Machine-learning estimates for possibly hypothetical materials:

formula  space group  functional  result
BiNiHf  F$\bar{4}$3m, no. 216  ML-r2SCAN+rVV10  formation energy from the elements -0.3 eV/atom
Ba$_2$CuO$_5$C  I4/m, no. 87  ML-r2SCAN and HSE06  low-frequency dielectric constant 13